Machine-learning estimates, not calculations

The Cr<sub>i</sub>–Ti<sub>Hf</sub> pair in o-HfO<sub>2</sub> (space group Pca2<sub>1</sub>) was studied in surrogate HSE06, where its binding energy (positive if they attract) (Ti_Hf(-2) + Cr_i(-2) → Ti_Hf–Cr_i(-4)) equals -0.05 eV.